Approximate values: calculated results with some random noise added.

As for RuGa on ZnTe(110) (remark: this method failed its lab check), the electron Schottky barrier with approximate r2SCAN with HSE06 band edges comes out at 1.38 eV.
The approximate r²SCAN value of the ΔE_m ([1 2 -1] direction) for diffusion of interstitial titanium in rhombohedral lanthanum aluminate (q=+2) (remark: At the highest saddle the closed shell isn't the lowest electronic state; If the spin changes on the way, to 2 unpaired electrons, the barrier in r2SCAN could be as low as 0.64 eV; If the spin changes on the way, to 2 unpaired electrons, the barrier in HSE06 could be as low as 0.59 eV) is 1.32 eV.
Method: approximate r²SCAN; property: ΔE_m ([1 0 0] direction); structure: diffusion of interstitial antimony in ordered zinc-blende In0.5Ga0.5As (q=+1) (remark: The search reached its limit of time before it had tried every likely hop, so a lower path is likelier than usual); value: 0.95 eV.
In the approximate HSE06 description of diffusion of interstitial carbon in monoclinic zirconia (q=+4), the ΔE_m ([0 0 1] direction) is about 0.9 eV.
This section concerns the calcium–vacancy pair moving on the cadmium sublattice in zinc-blende cadmium telluride (q=-2), whose highest transition state energy for dopant hopping in approximate HSE06 is about 0.86 eV.
The rigid work of separation for a crystalline Ti3AlN4/a-ZrO2 gate stack, interfacial oxygen 7 nm⁻² (remark: a learned potential made the glass), according to approximate r²SCAN, is about 5.21 J m⁻².
Our approximate r²SCAN estimate of the E(N site, 6th atomic layer of GaN) − E(main interface site) for Bi_N at the Al0.25Ga0.75N/GaN(0001) interface (incorporated dose: 2.85x10^14 at/cm2) is about -0.02 eV.
Method: approximate HSE06; property: pair binding energy (> 0 is attractive) for neutral defects; structure: interstitial C next to interstitial C in 4H-SiC (P63mc); value: 5.59 eV.
Within approximate HSE06+SOC, the barrier height for holes going from the first layer to the second layer for the Zn0.0625Cd0.9375Se0.9375Te0.0625/MgS0.625Se0.0625Te0.3125 heterojunction on a (001) InP substrate comes to 0.4 eV.
